Surrogate-model predictions

estimated r²SCAN+rVV10 gives TaN(11-20) (P-6m2) on face-centered cubic Pb(100) a work of separation of 2.01 J/m². estimated r²SCAN+rVV10 gives half-Heusler ThNiSn(110) on β-BeO2H2(001) a work of separation of 0.76 J/m².